a stack of two ZrSeTe monolayers was studied in ML-r2SCAN+rVV10 (remark: this method failed a lab check), where its W_sep equals 0.300 J/m^2.

Within ML-r2SCAN+rVV10, a stack of two CrSbS3 monolayers (remark: this method failed a lab check) is found to have a W_sep of 0.328 J/m^2.

Within ML-r2SCAN+rVV10, a stack of two NbS5 monolayers (remark: this method failed a lab check) is found to have a W_sep of 0.276 J/m^2.

Within ML-r2SCAN+rVV10, bilayer AuI (remark: this method failed a lab check) is found to have a W_sep of 0.262 J/m^2.

a stack of two VTe2 monolayers was studied in ML-r2SCAN+rVV10 (remark: this method failed a lab check), where its W_sep equals 0.361 J/m^2.

Within ML-r2SCAN+rVV10, a stack of two AlGeTe3 monolayers (remark: this method failed a lab check) is found to have a W_sep of 0.249 J/m^2.

bilayer NaTi2O4(OH) was studied in ML-r2SCAN+rVV10 (remark: this method failed a lab check), where its W_sep equals 0.502 J/m^2.

Within ML-r2SCAN+rVV10, a stack of two YS3 monolayers (remark: this method failed a lab check) is found to have a W_sep of 0.328 J/m^2.